1. NbCo2GaHf (Cmcm, #63): ML-DFT-r2SCAN plasma frequency 2.96 eV
2. interface of InGaP (In fraction 0.125) with GaAsP (P fraction 0.875), coherently strained to (001)-oriented In0.4375Al0.5625P: ML-HSE06 with spin–orbit coupling (remark: this method failed a lab check) electron barrier from the first layer into the second -0.06 eV
3. amorphous 46SnO2-30SiO2-24WO3 (mol%): ML-DFT-r2SCAN (remark: a learned potential made the glass) static dielectric constant 9.2
4. SrLiLa3Tl3Pb (P63/mmc): ML-DFT-r2SCAN shear modulus 24.5 GPa
5. Rh5Ru (C2/m, #12): ML-DFT-r2SCAN plasma frequency 8.08 eV
6. Y5ScAl4 (P4/mmm): ML-DFT-r2SCAN plasma frequency 2.65 eV
7. (10-13)-oriented RbZnSb surface (P-6m2, #187): ML-r2SCAN+rVV10 surface energy 0.50 J/m2
8. SrCd3S4 (P-43m, #215), Cd on the S site: ML-r2SCAN+rVV10 with HSE06 band edges (remark: further charges may be stable) transition level above valence band (+1/0) 2.00 eV
9. VSi2 deposited on CdSe(000-1): ML-DFT-r2SCAN interface energy 1.56 J/m²
10. YbGdS2Br2O8 (C2/m), at 300 K: ML-DFT-r2SCAN isotopically pure lattice thermal conductivity 1.30 W/(m K)
11. NaBa4F10 (C2/m): ML-DFT-r2SCAN mean linear thermal expansion at 300 K 21.1 ppm/K
12. Au4BiSb (F-43m, #216), Bi–Au exchange defect, charge: 0: ML-DFT-r2SCAN energy to exchange two nearby atoms 0.95 eV
13. NiGa3Sb2Te2 (P-4m2, #115): ML-HSEsol static dielectric constant 14.6
14. Ag2ZrS3 (C2/m, #12): ML-DFT-r2SCAN estimated band gap 1.23 eV
15. Ca12Sn2As3P17 (C2, #5): ML-DFT-HSE06 estimated band gap 1.43 eV
16. BaAl2Se4 (Cccm, #66), at T = 300 K: ML-r2SCAN+rVV10 isotopically pure lattice thermal conductivity 3.01 W/(m K)
17. NbIr deposited on SiGe(110): ML-DFT-r2SCAN interface energy 0.43 J/m²
18. NaZnBr3 (F222): ML-DFT-r2SCAN electronic permittivity 3.02
19. amorphous Ge16Se61Te23: ML-DFT-r2SCAN (remark: a learned potential made the glass) static dielectric constant 12.7
20. TbMn2Co7Ge4 (P321): ML-DFT-r2SCAN mean linear thermal expansion at 300 K 11.8 ppm/K
21. (001)-oriented Sr2Zr2Cu2P3 surface (P-1, #2): ML-r2SCAN+rVV10 surface energy 0.84 J/m2
22. Tl4CeY3S8 (R-3m): ML-DFT-r2SCAN estimated band gap 0.78 eV
23. cubic InP(110) with a tetragonal ZrAl3(101) overlayer: ML-r2SCAN+rVV10 (remark: this method failed a lab check) work of separation 1.80 J/m²
24. LuSi deposited on GaN(0001): ML-r2SCAN with HSE06 band edges (remark: this method failed a lab check) electron barrier 0.62 eV